These calculated values have been blurred a little, so none is exact

According to approximate HSE06, As on Si's site next to Ti on Si's site in 4H-SiC in P63mc has a thermodynamic +1/0 level above the valence band of 2.08 eV. According to approximate HSE06, a Cl_O substitution paired with substitutional N on the O sublattice in β-Ga2O3 has a binding energy when E_F lies at mid-gap of 0.09 eV. According to approximate HSE06, Sc on Hf's site next to Sn on Hf's site in monoclinic HfO2 has a pair binding energy for a Fermi level at the conduction band's bottom of -0.4 eV. At the approximate r2SCAN level, vacancy-mediated Mg diffusion in CdTe in F-43m (zinc-blende, on Cd's site, paired with a vacancy of Cd, charge -2) shows an energy barrier for diffusion (excluding formation) (in all three dimensions) of 1.07 eV. According to approximate r2SCAN, interstitial N diffusion in TiO2 in I41/amd (anatase, charge +3) has a diffusion barrier (in all three dimensions) of 1.43 eV. At the approximate HSE06 level, a nearest-neighbor pair of a C interstitial and Zn on the Si site in silicon (remark: Zn_Si–C_i(+1) can rearrange into a lower defect; Zn_Si–C_i(+1) has rearranged away from the named sites; the host may rearrange around Zn_Si–C_i(+1); Zn_Si–C_i(0) can rearrange into a lower defect; Zn_Si–C_i(0) has rearranged away from the named sites; the host may rearrange around Zn_Si–C_i(0); Zn_Si–C_i can rearrange into a lower defect) shows a thermodynamic +1/0 level above the valence band of 0.53 eV. According to approximate r2SCAN, Mn migration by the interstitial mechanism in Si2N2O in Cmc21 (orthorhombic, charge +2, unpaired electrons: 5) has an energy barrier for diffusion (excluding formation) (along [0 0 1]) of 1.17 eV. At the approximate HSE06 level, C on the N site next to P replacing a N atom in wurtzite GaN shows a +3/+1 level relative to the VBM of 0.03 eV. At the approximate r2SCAN level, interstitial Hf diffusion in InGaAs2 in P-4m2 (ordered zinc-blende, charge +2) shows a rate-limiting migration barrier (within the (0 0 1) plane) of 1.23 eV. At the approximate HSE06 level, Ga on the Al sublattice adjacent to the V_O defect in theta-Al2O3 in C2/m shows an energy lowering upon pairing, Ga_Al(0) + v_O(-1) + e⁻ → Ga_Al–v_O(-2) of 1.3 eV. At the approximate HSE06 level, the first-neighbour pair formed by the Ti monovacancy and a single H interstitial in tetragonal SrTiO3 (remark: sensitive to the host's soft mode; the perfect host can distort, which the reference lacks; v_Ti can rearrange into a lower defect) shows a binding energy (attraction positive) for v_Ti(-4) + H_i(+1) → v_Ti–H_i(-3) of 1.6 eV. According to approximate r2SCAN, C on interstitial sites in Pt (fcc) has an activation energy for migration (in all three dimensions) of 0.82 eV. According to approximate HSE06, a complex of an Ag_Zn substitution and a missing Zn atom in zinc-blende ZnS (remark: Ag_Zn–v_Zn can rearrange into a lower defect) has a binding energy for E_F pinned at the conduction band's bottom of -0.73 eV. At the approximate HSE06 level, Cl substituting for O paired with a single F atom replacing O at nearest-neighbour distance in monoclinic ZrO2 shows a transition level above valence band (+2/+1) of 4.61 eV. According to approximate r2SCAN, Si_i with charge +4 in YOF (rhombohedral) (remark: In r2SCAN a form with the displaced host atom further from the guest, or the host further rearranged, lies up to 0.3 eV below the lowest compact form; In r2SCAN the search met a form with two or more host atoms on other elements' sites, 2.6 eV under the path's top; The r2SCAN search in 96 sites also met a path whose top is at only about 1.6 eV; The lowest form's or the saddle's largest moves, in the smaller cell and then in HSE06, add up to over 0.8 Å, so HSE06's value is less sure) has a rate-limiting migration barrier (within the (0 0 1) plane) of 2.4 eV. According to approximate HSE06, one As atom in place of a host Si atom next to substitutional C on the Si site in zinc-blende SiGe in F-43m (an ordered alloy) (remark: As_Si–C_Si(+1) can rearrange into a lower defect; C_Si(0) can rearrange into a lower defect) has a binding energy for As_Si(+1) + C_Si(0) → As_Si–C_Si(+1) of 0.44 eV. According to approximate r2SCAN, B interstitial, q = -1 in wurtzite AlN (unpaired electrons: 2) (remark: If the spin changes on the way, to 0 unpaired electrons, the barrier in r2SCAN could be as low as 0.70 eV; In HSE06 the form with 0 unpaired electrons is 0.08 eV lower, and its own barrier is 0.64 eV) has an energy barrier for diffusion (excluding formation) (within the (0 0 1) plane) of 1.9 eV. According to approximate HSE06, the As_Ga-Ga_As complex in zinc-blende GaAs has a binding energy (positive if they attract) (As_Ga(0) + Ga_As(-2) → As_Ga–Ga_As(-2)) of 1.8 eV. According to approximate HSE06, a H atom at an interstitial site beside a H atom at an interstitial site in germanium has an equilibrium binding energy at mid-gap of 1.74 eV. At the approximate HSE06 level, Hf occupying one Al site adjacent to a single N atom replacing O in rhombohedral LaAlO3 in R-3c shows a binding energy (positive if they attract) (Hf_Al(+1) + N_O(+1) → Hf_Al–N_O(+2)) of 0.09 eV. According to approximate HSE06, a nearest-neighbor pair of the oxygen vacancy and hafnium replacing an yttrium atom in cubic Y2O3 in Ia-3 (remark: at or just beyond a band edge in HSE06) has a transition level above valence band (-2/-3) of 5.83 eV. According to approximate HSE06, P on Si's site next to P on Si's site in alpha-quartz SiO2 in P3221 has a pair binding energy for a Fermi level at the valence band's top of -1.48 eV. According to approximate HSE06, the nearest-neighbour configuration of Mg on the B sublattice and the B-on-N substitution in h-BN in P63/mmc has a fixed-charge binding energy (q = +1) of 4.75 eV. At the approximate HSE06 level, one H atom in an interstitial position adjacent to one F atom in place of a host O atom in rock-salt MgO shows a binding energy for all-neutral constituents of 3.59 eV.